Machine-learning estimates, not calculations

{"formula": "tetragonal Pd4S (110)/cubic C (111)", "xc": "surrogate r²SCAN+rVV10", "remark": "this method failed a lab check: work of separation", "ideal work of separation (W_sep) [J m-2]": 4.01}
{"formula": "Pnma Pd3B(110) on I41/amd Zr9S2(001)", "xc": "surrogate r²SCAN+rVV10", "ideal work of separation (W_sep) [J m-2]": 4.35}
{"formula": "Fm-3m Ba2MgWO6(100) on Fm-3m GeTe(110)", "xc": "surrogate r²SCAN+rVV10", "ideal work of separation (W_sep) [J m-2]": 0.76}
{"formula": "orthorhombic TiGe2 (001)/tetragonal TiAlN2 (110) [rock salt (100)]", "xc": "surrogate r²SCAN+rVV10", "ideal work of separation (W_sep) [J m-2]": 1.58}
{"formula": "Cmcm SrSn(010) on Cmcm Ca3VN3(001)", "xc": "surrogate r²SCAN+rVV10", "remark": "this method failed a lab check: work of separation", "ideal work of separation (W_sep) [J m-2]": 0.76}
{"formula": "tetragonal TiAlN2 (001) [rock salt (100)]/trigonal BaZnO2 (01-12)", "xc": "surrogate r²SCAN+rVV10", "remark": "this method failed a lab check: work of separation", "ideal work of separation (W_sep) [J m-2]": 2.01}
{"formula": "I4/mmm Na2HgO2(001) on P63mc CdBr2(0001)", "xc": "surrogate r²SCAN+rVV10", "ideal work of separation (W_sep) [J m-2]": 0.22}
{"formula": "hexagonal Mg (0001)/orthorhombic Cr3C2 (001)", "xc": "surrogate r²SCAN+rVV10", "ideal work of separation (W_sep) [J m-2]": 2.5}